Estimated by a model fitted to DFT

LaRu₂(100) (Fd-3m) with a ZrRh₃(100) (Pm-3m) overlayer by surrogate r2SCAN+rVV10 → work of interfacial separation 4.2 J m-2
Li₃TaO₄(001) (C2/c) with a TiB₂(10-12) (P6/mmm) overlayer by surrogate r2SCAN+rVV10 (remark: this method failed a lab check: work of separation) → work of interfacial separation 2.1 J m-2
Au(100) (Fm-3m) with a PdCoO₂(01-15) (R-3m) overlayer by surrogate r2SCAN+rVV10 → work of interfacial separation 2.2 J m-2
IrP₃(100) (Im-3) with a CoAl(100) (Pm-3m) overlayer by surrogate r2SCAN+rVV10 (remark: this method failed a lab check: work of separation) → work of interfacial separation 4.9 J m-2
MoSi₂(001) (I4/mmm) with a Nb₂B₃(010) (Cmcm) overlayer by surrogate r2SCAN+rVV10 → work of interfacial separation 4.7 J m-2
Cu₂SiSe₃(010) (Cc) with a ThTe(110) (Pm-3m) overlayer by surrogate r2SCAN+rVV10 (remark: this method failed a lab check: work of separation) → work of interfacial separation 1.6 J m-2
NdB₆(111) (Pm-3m) with a LaS(100) (Fm-3m) overlayer by surrogate r2SCAN+rVV10 → work of interfacial separation 1.2 J m-2
NaAlF₄(010) (Cmcm) with a HfSe₃(10-1) (P2₁/m) overlayer by surrogate r2SCAN+rVV10 → work of interfacial separation 0.3 J m-2
I4/m Zr5Te4(110) on Im-3m V(110) by surrogate r2SCAN+rVV10 → work of interfacial separation 2.4 J m-2
P63/mmc Tl(0001) on Pbam Pb3O4(110) by surrogate r2SCAN+rVV10 (remark: this method failed a lab check: work of separation) → work of interfacial separation 0.7 J m-2
V₆Si₅(010) (Ibam) with a HfSi₂(010) (Cmcm) overlayer by surrogate r2SCAN+rVV10 → work of interfacial separation 3.8 J m-2
Mg(10-10) (P6₃/mmc) with a ScS(100) (Fm-3m) overlayer by surrogate r2SCAN+rVV10 → work of interfacial separation 0.8 J m-2
P21/m ZrTe3(001) on Fm-3m NaF(100) by surrogate r2SCAN+rVV10 (remark: this method failed a lab check: work of separation) → work of interfacial separation 0.2 J m-2
Ti₅Si₃(0001) (P6₃/mcm) with a TaN(11-20) (P-6m2) overlayer by surrogate r2SCAN+rVV10 → work of interfacial separation 4 J m-2
InP(111)B (F-43m) with an YCo₅(0001) (P6/mmm) overlayer by surrogate r2SCAN+rVV10 (remark: this method failed a lab check: work of separation) → work of interfacial separation 3 J m-2
BaSnO₃(100) (Pm-3m) with a PtSb(10-10) (P6₃/mmc) overlayer by surrogate r2SCAN+rVV10 (remark: this method failed a lab check: work of separation) → work of interfacial separation 0.8 J m-2
CeO₂(110) (Fm-3m) with a CrB₄(101) (Pnnm) overlayer by surrogate r2SCAN+rVV10 (remark: this method failed a lab check: work of separation) → work of interfacial separation 1.6 J m-2
YPO₄(100)–Al(111) interface by surrogate r2SCAN+rVV10 (remark: this method failed a lab check: a work of adhesion's change between two substrates) → work of separation (WoS) 0.6 J m-2
HfW₂(100) (Fd-3m) with a TiIr₃(100) (Pm-3m) overlayer by surrogate r2SCAN+rVV10 → work of interfacial separation 6.3 J m-2
I4/mcm Ta2Ni(110) on Im-3m V(100) by surrogate r2SCAN+rVV10 → work of interfacial separation 5 J m-2
GdGaO₃(100) (Pnma) with a TaRu(101) (P4/mmm) overlayer by surrogate r2SCAN+rVV10 (remark: this method failed a lab check: work of separation) → work of interfacial separation 2.8 J m-2
Pm-3n Mo3Si(110) on Fd-3m ZnFe2O4(110) by surrogate r2SCAN+rVV10 (remark: this method failed a lab check: work of separation) → work of interfacial separation 2.9 J m-2
CuAu(101) on B-ended ZrB2(0001) (aluminium diboride structure) by surrogate r2SCAN+rVV10 (remark: this method has passed no lab check, and failed one on pairs that react) → work of separation (WoS) 3.4 J m-2
Ru(0001) (P6₃/mmc) with a NiAl(110) (Pm-3m) overlayer by surrogate r2SCAN+rVV10 → work of interfacial separation 4.6 J m-2
SrBi₂Ta₂O₉(100) (Cmc2₁) with a SrSnO₃(010) (Pnma) overlayer by surrogate r2SCAN+rVV10 → work of interfacial separation 1.8 J m-2
TiC(100) (Fm-3m) with a W(100) (Im-3m) overlayer by surrogate r2SCAN+rVV10 → work of interfacial separation 6.2 J m-2
P6/mmm TaB2(10-11) on R-3m BaTiF6(11-20) by surrogate r2SCAN+rVV10 (remark: this method failed a lab check: work of separation) → work of interfacial separation 0.5 J m-2
Li₂Te(110) (Fm-3m) with a LuMg(111) (Pm-3m) overlayer by surrogate r2SCAN+rVV10 (remark: this method failed a lab check: work of separation) → work of interfacial separation 0.9 J m-2
Ni₂Ge(100) (Pnma) with a Pd(111) (Fm-3m) overlayer by surrogate r2SCAN+rVV10 → work of interfacial separation 3.4 J m-2
VH₂(110) (Fm-3m) with a Cu(111) (Fm-3m) overlayer by surrogate r2SCAN+rVV10 → work of interfacial separation 2.5 J m-2
Pnma Sr2Si(010) on R-3 Y6WO12(10-11) by surrogate r2SCAN+rVV10 → work of interfacial separation 1.7 J m-2
SrHfO₃(010) (Pnma) with a ZnFe₂O₄(100) (Fd-3m) overlayer by surrogate r2SCAN+rVV10 → work of interfacial separation 2.3 J m-2